Estimated by a model fitted to DFT

monoclinic HfO2 [P21/c], Cu atom at an interstitial site next to a Fe interstitial | ML-estimated HSE06 (remark: shallow levels aren't counted) | transition level for +4/+3 relative to the VBM 1.8 eV
α-Al2O3, substitutional N on the O sublattice next to Na replacing an Al atom | ML-estimated HSE06 | complex binding energy for total charge +1 3.42 eV
4H-SiC, Al_Si-Fe_i complex | ML-predicted HSE06 | binding energy (positive if they attract) (Al_Si(-1) + Fe_i(+1) → Al_Si–Fe_i(0)) 0.78 eV
monoclinic ZrO2, B_Zr-Fe_i complex | estimated HSE06 (remark: shallow levels aren't counted) | (-2/-3) level measured from the valence band maximum 5.02 eV